crystal; space group; case; functional; remark; result
1L SnO supported on TaN (110); -; -; ML-r2SCAN+rVV10; -; work per unit area to rigidly separate the interface 1.92 J/m2
ZrScGe; I4/mmm; -; ML-r²SCAN; -; bulk elastic modulus 102 GPa
(332) orthorhombic Hf9Sm4Zr3 surface; Imm2; -; ML-r²SCAN; -; electron work function 3.33 eV
Mg9In3Ag3Ge2S23; P1; Mg on In's site; ML-r2SCAN with HSE06 band edges; further charges may be stable; trap level E_t − E_v (0/-1) 0.63 eV